At the ML-HSE06 + SOC level, Si0.3125Ge0.65625Sn0.03125/Si0.09375Ge0.90625 on Ge(001) (remark: this method failed a lab check) shows an electron barrier from Si0.3125Ge0.65625Sn0.03125 into Si0.09375Ge0.90625 of 0.1 eV.